Task: estimate the ML model of a dielectric-dependent hybrid+SOC result for the BaHf0.75Ti0.25O3–NaSbO3 heterointerface, strained to Ba0.5Ca0.5Hf0.75Ge0.25O3 (001) (remark: this method failed a lab check).
Answer: hole barrier from the first layer into the second 0.3 eV

Task: estimate the ML-GGA-PBEsol result for Ba2CrKO9Ta2 (P-3m1, No. 164).
Answer: bulk modulus 179 GPa

Task: estimate the ML-r2SCAN+U result for MnO6Sr2W (I-4, No. 82).
Answer: mean electron mass 2.3 m_e

Q: What does ML-r²SCAN give for AlGaSb2(110) with a TiPdGe overlayer?
A: The interface energy is 0.7 J/m².

Task: estimate the ML-r²SCAN result for ScHf4Ge3Te4 (P-42m).
Answer: energy of formation -0.9 eV/atom

Q: What does ML-r²SCAN give for amorphous Al46Si32La22 oxide (remark: a learned potential made the glass)?
A: The formation energy is -3.2 eV/atom.

Q: What does ML-r²SCAN give for the (0001) surface of Zr13Co2 (P6122)?
A: The work function is 3.5 eV.

Task: estimate the ML-DD-RSH-CAM result for interstitial H in Ba2AgReN4 (P21/m) (remark: further charges may be stable).
Answer: transition level above valence band (+1/0) 2.2 eV

Task: estimate the ML-r2SCAN with HSE06 band edges result for O-terminated diamond(111) with a TaPt3 overlayer (remark: this method failed a lab check).
Answer: electron barrier 3.5 eV

Task: estimate the ML model of the study of a defect (r2SCAN, against HSE06's band edges) result for potassium at the barium position in AsBaNaSe3 (P-3, No. 147) (remark: further charges may be stable).
Answer: defect's formation energy in mid-gap, under the growth that favours it -0.1 eV

Task: estimate the ML-r²SCAN result for amorphous Hf53Ni47 oxide (remark: a learned potential made the glass).
Answer: static dielectric constant 18

Q: What does ML-r²SCAN give for BaO6RuV (P3, No. 143)?
A: The hole mass is 8 m_e.

Task: estimate the ML-r2SCAN+rVV10 result for a film of orthorhombic Au2O3(110) on orthorhombic Al4CO4(010) (remark: this method failed a lab check).
Answer: work of separation 2.6 J/m²

Q: What does ML-r²SCAN give for amorphous Fe–Ca–B alloy (58 at.% Fe, 16 at.% Ca and 26 at.% B) (remark: a learned potential made the glass)?
A: The density is 5.3 g/cm³.

Q: What does ML-r2SCAN+rVV10 give for amorphous Hf86Mg14 oxynitride with 41% N (remark: a learned potential made the glass)?
A: The density is 9.3 g/cm³.

Q: What does ML-r²SCAN give for HfTiZr(10-10) (P-6m2, No. 187)?
A: The surface energy is 2.0 J/m2.

Task: estimate the ML-r²SCAN result for BCu2InTe4 (I-4, No. 82).
Answer: static permittivity 13

Task: estimate the ML-HSE result for F13Fe4Li2Na3 (P4/ncc, No. 130).
Answer: predicted band gap 3.6 eV

Task: estimate the ML-r²SCAN result for As2FePdSr2 (P4/mmm, No. 123).
Answer: bulk modulus 62 GPa

Q: What does ML-r²SCAN give for AuSiTm (P-62m, No. 189)?
A: The energy of formation is -0.9 eV/atom.

Q: What does ML-r2SCAN+U give for BiFeO6Y2 (Cmcm, No. 63)?
A: The energy of formation is -2.7 eV/atom.

Q: What does ML-r²SCAN give for a-Sn–Ge–Se (12 at.% Sn, 22 at.% Ge and 66 at.% Se) (remark: a learned potential made the glass)?
A: The static dielectric constant is 11.

Task: estimate the ML-r2SCAN with HSE06's shift result for a-Al–Te–S (12 at.% Al, 42 at.% Te and 46 at.% S) (remark: a learned potential made the glass; this method failed a lab check).
Answer: predicted Tauc gap 0.7 eV

Task: estimate the ML-r2SCAN with HSE06 band edges result for InAs(110) with a HfN overlayer (remark: this method failed a lab check).
Answer: electron barrier -0.5 eV

Task: estimate the ML-r2SCAN+rVV10 result for BiS3Y (P21/m, No. 11).
Answer: predicted band gap 1.7 eV

Task: estimate the ML-r²SCAN result for a Fe3Tc/a-Al2O3 stack, interfacial oxygen 7 nm⁻² (remark: a learned potential made the glass).
Answer: unrelaxed work of separation 1.9 J/m²

Task: estimate the ML-r2SCAN and HSE06 result for Li6O6PbSr2 (R-3, No. 148).
Answer: electronic permittivity 3.7

Q: What does ML-r²SCAN give for P5Pr7Te (Cmcm, No. 63)?
A: The energy of formation is -1.7 eV/atom.

Task: estimate the ML-r²SCAN result for the (10-12) surface of W2Tc2N3 (P63/mmc).
Answer: surface energy 2.8 J/m2

Task: estimate the ML-r²SCAN result for In2AsP(001) with a LaB6 overlayer.
Answer: interface energy 0.7 J/m²

Task: estimate the ML model of the study of adsorption in HSE06+D4 (starting from r2SCAN's structures) result for Ir2Ta(112) (I4/mmm, No. 139).
Answer: adsorption energy of CO by HSE06+D4 -2.5 eV

Q: What does ML-r2SCAN+rVV10 give for CrRbS2Se2Sn(001) (Pmmm, No. 47)?
A: The ionization energy is 2.7 eV.